Formula, Symmetry, Case, Theory, Remark, Result
hafnium zirconium titanium silicide (HfZrTi₂Si₄), #55, "neutral vacancy on the Zr sublattice, Zr-rich growth conditions", ML-r2SCAN, -, defect formation energy 4.03 eV
K3IO5, P-1, -, ML-r2SCANh, without LO-TO splitting, highest optical phonon frequency at Γ 784 cm-1
Mg3ScAlCu8Ag3, P-3m1, (0001) surface, an ML model of the study of adsorption in HSE06+D4 (starting from r2SCAN's structures), -, hydrogen adsorption energy E_ads at the HSE06-D4 level -0.14 eV
thallous iodate, #160, -, ML-r2SCAN, -, average linear thermal expansion coefficient at 300 K 23.2 ×10⁻⁶ K⁻¹
GaN with an a-Be₀.₈Ti₀.₂O₁.₂ overlayer, -, -, ML-r2SCAN with hybrid band edges, a learned potential made the glass; this method failed a lab check, conduction band offset (barrier for electrons) 1.57 eV
TeS₂O₈, #2, -, ML-HSE06, -, estimated bandgap energy 5.07 eV
AgB₄O₆F, #5, -, ML-HSE06, -, high-frequency dielectric constant 2.40
Be2PN3, Cmc21, -, ML-HSEsol, without LO-TO splitting, highest optical phonon frequency at Γ 1087 cm-1
"junction between LaScO₃ and SrHf₀.₅Sn₀.₅O₃, coherently strained to (001)-oriented LaAl₀.₇₅Lu₀.₂₅O₃", -, -, an ML model of a dielectric-dependent hybrid + spin-orbit coupling, this method failed a lab check, conduction band offset E_c(SrHf₀.₅Sn₀.₅O₃) − E_c(LaScO₃) 0.10 eV
Cs₄Zr₂CdPb₂Se₂O₁₃, #147, -, ML-r2SCAN, -, CBM effective mass 1.05 m_e
"junction between In₀.₁₂₅Al₀.₈₇₅N and In₀.₁₂₅Al₀.₅₆₂₅Ga₀.₃₁₂₅N, coherently strained to (0001)-oriented GaN", -, -, ML-HSE06 + spin-orbit coupling, this method failed a lab check, valence band offset E_v(In₀.₁₂₅Al₀.₈₇₅N) − E_v(In₀.₁₂₅Al₀.₅₆₂₅Ga₀.₃₁₂₅N) -0.22 eV
rubidium tantalum niobium oxide (RbTaNb₂O₈), #1, -, ML-r2SCAN+rVV10, -, CBM effective mass 1.64 m_e